Properties predicted by machine learning for real and hypothetical materials (not calculations)

ML-r²SCAN run on WN in contact with a-ZrO2, interfacial oxygen 2 nm⁻² (remark: a learned potential made the glass) finished: unrelaxed work of separation = 3.6 J/m²
ML-r²SCAN run on crystalline W3ScN4 in contact with a-HfO2 (remark: a learned potential made the glass) finished: unrelaxed work of separation = 2.2 J/m²
ML-r²SCAN run on crystalline Mo3VC4 in contact with a-ZrO2, interfacial oxygen 7 nm⁻² (remark: a learned potential made the glass) finished: unrelaxed work of separation = 2.9 J/m²
ML-r²SCAN run on TaAl in contact with a-HfO2 (remark: a learned potential made the glass) finished: unrelaxed work of separation = 2.2 J/m²